Machine-learning estimates

Compound, Symmetry, Case, Method, Remark, Result
Ag8In3O6, P-3, -, ML-r²SCAN, -, intraband plasma frequency 3.03 eV
SrAg2SnS4, I222, Cr on Sn's site, ML-r2SCAN with HSE06 band edges, further charges may be stable, (-/0) level relative to the valence band maximum 0.37 eV
NaZr12Nb7Te38, C2/m, -, ML-HSE, -, estimated bandgap 0.00 eV
amorphous In66Si24Ga10 oxide, -, -, ML-r2SCAN+rVV10, a learned potential made the glass, dens. 5.65 g/cm³
"CdTc on amorphous HfO2, with 4.5 O/nm² at the interface", -, -, ML-r²SCAN, a learned potential made the glass, unrelaxed work of adhesion 2.39 J/m^2
monolayer BiOI on Cu3Au(111), -, -, ML-r2SCAN+rVV10 with HSE06 band edges, this method failed a lab check, n-type barrier height -0.45 eV
CuScSnS3, P2_1/m, (100) slab, ML-r2SCAN+rVV10, -, E_vac − E_VBM 4.70 eV
Y3CN2, P-3m1, (0001) slab, ML-r²SCAN, -, workfunction 3.76 eV